Approximate values: calculated results with some random noise added.

Method: approximate HSE06; property: metastable acceptor ionization energy (1−/0); structure: a Zn–C defect pair (Zn_Ga–C_N) in alpha-gallium(III) nitride; value: 0.79 eV.
Evaluating the Schottky barrier to the conduction band for chalcopyrite-type CuPN2(100) covered by trigonal Sb2Te(0001) (remark: this method failed a lab check: a barrier's change between two metals on one substrate) with approximate r2SCAN+rVV10 with HSE06 band edges gives about 2.4 eV.
The table lists the approximate HSE06 binding energy of the complex (neutral pair from neutral constituents, positive means attraction) for an O–C defect pair (O_C–C_Si) in beta-silicon carbide as about 2.11 eV.
For the partitioning energy (bulk In0.25Ga0.75As minus bulk GaAs) for substitutional Mg on the Ga or In site at the In0.25Ga0.75As/GaAs(001) heterointerface (1.56×10¹⁴ per cm²), the approximate r2SCAN value is -0.3 eV.
Approximate r2SCAN | an O–Zr defect pair (O_i–Zr_Hf) in hafnia (Pca2_1) (remark: the host may rearrange around Zr_Hf–O_i(+2)) | (0/2+) level relative to the valence band maximum | about 0.0 eV
Note on a S–B defect pair (S_C–B_C) in 4H-silicon carbide (P6_3mc): binding energy of the complex (neutral pair from neutral constituents, positive means attraction) with approximate HSE06 is about 2.5 eV.
